Estimates from a network trained on simulations for known or invented materials.

ML-r2SCAN+rVV10 run on CaLiAs(001) surface (space group Pnma, #62), from the bulk band edges finished: ionization potential (IP) = 2.55 eV